- La₀.₅Bi₀.₅Ga₀.₅In₀.₅O₃/AgTa₀.₂₅Nb₀.₇₅O₃ interface, strained to LSAT (001): an ML model of a dielectric-dependent hybrid+SOC (remark: this method failed a lab check) electron barrier from La₀.₅Bi₀.₅Ga₀.₅In₀.₅O₃ into AgTa₀.₂₅Nb₀.₇₅O₃ -1.64 eV
- β-Al₁.₂₅Ga₀.₇₅O₃/β-Al₁.₂₅In₀.₅Ga₀.₂₅O₃ interface, strained to β-Al₀.₂₅Ga₁.₇₅O₃ (2̄01): an ML model of a dielectric-dependent hybrid+SOC (remark: this method failed a lab check) electron barrier from β-Al₁.₂₅Ga₀.₇₅O₃ into β-Al₁.₂₅In₀.₅Ga₀.₂₅O₃ -0.47 eV
- Ca₀.₅Pb₀.₅Zr₀.₇₅Sn₀.₂₅O₃/PbHfO₃ interface, strained to K₀.₅Na₀.₅Ta₀.₂₅Nb₀.₇₅O₃ (001): an ML model of a dielectric-dependent hybrid+SOC (remark: this method failed a lab check) electron barrier from Ca₀.₅Pb₀.₅Zr₀.₇₅Sn₀.₂₅O₃ into PbHfO₃ -1.67 eV
- β-Al0.25In0.25Ga1.5O3/β-Al0.75Ga1.25O3 on β-AlGaO3(−201): an ML model of a dielectric-dependent hybrid+SOC (remark: this method failed a lab check) electron barrier from β-Al₀.₂₅In₀.₂₅Ga₁.₅O₃ into β-Al₀.₇₅Ga₁.₂₅O₃ 0.56 eV